A machine-learned model estimated all of the following values to approximate the stated functional; they are not calculations or measurements. Some random noise has been added.

Question: For the molybdenum(110)/scandium diboride (10-11) junction incorporating 10.7 nitrogen atoms per square nanometre (remark: not checked against measurements), what is the relaxed work of adhesion in estimated r2SCAN? Answer: 3.39 J/m².
Question: For the Rh2Si (Co2Si type)/silicon(111) interface with the Mn_i defect (remark: an idealized interface), what is the bulk-to-interface segregation energy in estimated r2SCAN? Answer: about -1.57 eV.
As for the copper(001)/divanadium carbide (111) junction incorporating a sheet density of 3.4e14 carbon atoms per cm² (remark: not checked against measurements), the interfacial work of separation (both surfaces relaxed, impurity retained by the one that binds it more strongly) with estimated r2SCAN comes out at 2.8 J/m².
Note that the estimated HSE06 neutral complex binding energy for a complex of an added chlorine atom on top of the layer and an added sodium atom on top of the layer at nearest-neighbour separation in ML molybdenum ditelluride is 2.8 eV.
Applied to the Re–H complex (Re_Ge–H_Ge) in diamond-cubic Ge (Fd-3m), estimated HSE06 gives the pair binding energy (neutral pair from neutral constituents, > 0 is attractive) as about 1.3 eV.
Note on Cd on Ge's site next to F on Ge's site in diamond-cubic Ge (Fd-3m): E_bind for neutral defects (positive = bound) with estimated HSE06 is 1.6 eV.
The relaxed adhesion energy (work per area to split the interface, minimized over which surface keeps the impurity) obtained with estimated r2SCAN for indium(101)/yttrium fluoride (010) with chlorine at 3.6 atoms per nm² between film and substrate (remark: not checked against measurements) is 0.2 J/m².
The estimated r2SCAN prediction for the segregation energy (negative when the best interface site is more stable than a site inside the semiconductor) of beryllium at a site normally held by Si at an interface site in the Sn0.6Zn0.4O1.6/silicon(001) stack (remark: an idealized interface; a learned potential made the glass) is -1.35 eV.
Using estimated r2SCAN, we find that the dopant segregation energy for an interstitial nickel atom placed at the PtIn2-on-silicon(001) interface (remark: an idealized interface) is -1.1 eV.
The binding energy of the complex (positive = bound) for neutral pair from neutral constituents obtained with estimated HSE06 for interstitial Nb next to interstitial Ni in diamond-cubic Ge (Fd-3m) is about 1.1 eV.
Our estimated r2SCAN estimate of the dopant segregation energy (positive if the dopant prefers the semiconductor interior to every interface site) for one boron atom in place of a host Si atom at the interface that silicon(001) forms with zirconium monogermanide (remark: an idealized interface) is -1.2 eV.
For the relaxed interfacial work of separation for silver(111) deposited over carbon at 0.67 monolayer coverage on ditungsten carbide (101) (remark: this method has passed no lab check, and failed one on pairs that react), the estimated r2SCAN+rVV10 value is about 1.3 J/m².
Method: estimated r2SCAN; property: work of adhesion (energy per area to part the interface into relaxed surfaces, leaving the impurity where the energy is lower); structure: the tantalum(110)/tetragonal zirconia-structured zirconia(101) boundary decorated with oxygen at 10.3 atoms per nm² (remark: not checked against measurements); value: 1.3 J/m².
With exchange and correlation described by estimated HSE06, the complex binding energy for neutral defects (positive if bound) for the complex formed by substitutional cadmium on the silicon site and substitutional tantalum on the germanium site in zinc blende Si0.5Ge0.5 (modeled as an ordered alloy) is about 0.85 eV.
Question: For a complex of a Cu atom occupying a B lattice site and a Bi atom occupying an As lattice site in zinc blende boron monoarsenide, what is the Eb (neutral defects, positive means attraction) in estimated HSE06? Answer: 0.2 eV.
